Surrogate-model predictions for materials that may not exist

ML-r²SCAN with HSE06 band edges run on PdCu/Si(100), with In segregated at the interface (remark: this method failed a lab check) finished: n-type SBH = 0.6 eV
ML-r²SCAN+U run on KScH₂As₂O₆ [Cm, monoclinic], 300 K finished: κL (isotopically pure) = 1.5 W/mK
ML-r²SCAN+rVV10 with HSE06 band edges run on single-layer GaTe/RhTe₂ (remark: this method failed a lab check) finished: n-type SBH = 1.1 eV
an ML model of a learned potential run on amorphous 63MgO·24Al₂O₃·13Ta₂O₅ finished: ρ_mass = 4.4 g/cm3
ML-r2SCAN run on Ga₆MoIr₂Ru intermetallic [F4̄3m, cubic] (remark: without LO-TO splitting) finished: ω_max(Γ) = 275 cm-1
ML-HSE06+SOC run on AlAsSb (Sb content 50%)–AlAsSb (Sb content 56.25%) heterointerface on a (001) InP substrate (remark: this method failed a lab check) finished: Ev(first layer) - Ev(second layer) = -0.1 eV
ML-HSE06 run on C₁₆H₁₅N [P2₁, monoclinic] finished: predicted bandgap energy = 3.9 eV
ML-r2SCAN run on Hf3Mo on amorphous Al2O3 (remark: a learned potential made the glass) finished: W_sep (unrelaxed) = 3.7 J/m^2